Estimates, from a fitted model

# ML-estimated static dielectric constant; ML-estimated incompressibility [GPa]
Mg3MnTeS3: 8.5 53
YbTiNbO$_6$: 27.2 160
NaBaVO$_4$ (sodium barium orthovanadate): 11.4 57
Sr3LaNb3S12: 24.1 53
SrHf$_{0.52}$Mo$_{0.48}$O$_3$: 21.5 170
MgZn$_2$SiB$_2$C$_2$: 18.1 130
Ga0.6Al0.4Se: 9.1 31